Estimates from a network trained on simulations for known or invented materials (not simulated directly).

With ML-r2SCAN+rVV10, we obtain for a-SrO-SiO2-ZrO2-Al2O3 (36.6 mol% SiO2, 12.6 mol% ZrO2 and 4.7 mol% Al2O3, balance SrO) (remark: a learned potential made the glass) an energy of formation ΔE_f of -3.29 eV/atom. With ML-r2SCAN+rVV10, we obtain for a-Sb54Te27Ge19 (remark: a learned potential made the glass) an energy of formation ΔE_f of 0.10 eV/atom.